A machine-learned model estimated all of the following values to approximate the stated functional; they are not calculations or measurements. Some random noise has been added.

Based on ML-predicted HSE06, the neutral-pair binding energy (positive when the pair is more stable than its separate neutral parts) for an extra C atom between lattice sites adjacent to Zr substituting for B in BN (P63/mmc) is estimated at 3.96 eV.
For reference, the ML-predicted HSE06 association energy (energy released on pairing, with all species neutral) for substitutional Na on the Mo site adjacent to a single Ru adatom in monolayer MoS2 is 2.98 eV.
Property: dopant segregation energy (best interface site relative to the semiconductor interior, negative if the interface is preferred); system: Li at an interstitial site in the interfacial region of CuAl (relaxed from COD 9017528)/Si(110) (remark: an idealized interface); ML-predicted r2SCAN value: about -0.98 eV.
At the ML-predicted r2SCAN level, the relaxed work of adhesion for the V(110)-on-rhombohedral perovskite-type LaAlO3(11-20) interface carrying 7.4e14 S atoms per square centimetre (remark: not checked against measurements) is about 0.4 J/m².
[ML-predicted r2SCAN] The solute segregation energy (energy with the dopant at its preferred interface site less that with it in the semiconductor) for a single Co interstitial at the plane of contact between Pd3Pb (relaxed from COD 1538795) and SiGe(001) (remark: an idealized interface) is -1.4 eV.
Here the binding energy (cost of moving the two defects far apart, all species neutral) for one P atom in place of a host Te atom as a nearest neighbour of the Si-on-Te substitution in zinc-blende ZnTe is given by ML-predicted HSE06 as 0.24 eV.
In ML-predicted r2SCAN+rVV10, the work of separation (relaxed, with the impurity staying on whichever surface gives the lower energy) associated with an interface holding 13.4 atoms/nm² of N between Ba(110) and TaN-ended Ta2N(10-11) (ε-Fe2N structure) (remark: this method has passed no lab check, and failed one on pairs that react) is about 2.3 J/m2.
Turning to the W_i defect and Bi substituting for S on neighbouring sites in ZnS, the ML-predicted HSE06 complex binding energy (sum of the two neutral formation energies minus that of the neutral pair) amounts to 2.9 eV.
This section concerns the Ce(001)/Zr-ended ZrB2(0001) (aluminium diboride structure) interface after the addition of 9.6e14 S atoms per square centimetre (remark: not checked against measurements), whose relaxed work of separation (impurity left on the energetically preferred surface) in ML-predicted r2SCAN is about 2.0 J/m².
Note that the ML-predicted HSE06 complex binding energy (sum of the two neutral formation energies minus that of the neutral pair) for the Ni_Mo substitutional defect directly beside one vanadium atom adsorbed on the sheet in monolayer MoS2 is 5.1 eV.
